Estimates, from a fitted model

Columns: ML-estimated lattice constant a [Angstrom]; ML-estimated Debye characteristic temperature [K]; ML-estimated coefficient of thermal conductivity [W/(m K)]; ML-estimated polycrystalline bulk modulus [gigapascals]; ML-estimated shear modulus μ [GPa]
ClO2PbY (I4/mmm) | 4.317, 240, 1.95, 59, 26
Nb0.69Ti0.31N (Fm-3m) | 4.468, 550, 47.2, 290, 170
K2PdBr3.3Cl0.7 (P4/mmm) | 7.19, 150, 0.98, 13, 7.3
DyFe4Sb12 (Im-3) | 9.03, 300, 1.52, 90, 56
BaAgP2 (P4/nmm) | 4.521, 280, 1.87, 52, 33
CaGeIn (P6/mmm) | 4.509, 230, 10.2, 47, 26
PtRh2Sn2 (I4_1/amd) | 5.930, 270, 16.2, 180, 64
BaFeTe2F (P63/mmc) | 4.836, 180, 1.10, 37, 17
Cs3O8V2Y (P-3m1) | 6.070, 280, 1.62, 44, 24
CaO8S3Sr (P6_3mc) | 7.65, 350, 1.93, 42, 20
K0.4Rb0.6AgO (I-4m2) | 9.95, 180, 1.15, 30, 12
CeF6Li2Na (P-3m1) | 5.111, 420, 2.02, 60, 33
Li2NiF6 (Fm-3m) | 5.674, 430, 2.82, 43, 29
EuGeIr (P213) | 7.01, 200, 4.67, 110, 30
Al6H6Rb (Fm-3) | 10.81, 400, 3.44, 29, 20
Cl3CuH2O2Sr2 (I4_1/acd) | 8.56, 260, 0.90, 39, 17
AlGe2LiNi2 (P4/nmm) | 4.497, 360, 24.7, 100, 42
FeNd4OSe6 (P6_3mc) | 9.82, 230, 1.07, 72, 30
Ag2Si2Tm (I4/mmm) | 4.101, 320, 39.3, 100, 52
Cl2O2Rh (R-3m) | 5.314, 260, 6.1, 41, 21
C4HgN4O4Zn (I-4) | 11.74, 210, 1.83, 19, 9
NiPdY (P-62m) | 6.59, 270, 21.6, 120, 44
Co0.4Ir0.6Si (P2_13) | 5.146, 420, 4.88, 230, 110
PdTe0.9Bi0.1 (P6_3/mmc) | 6.43, 200, 9.9, 90, 25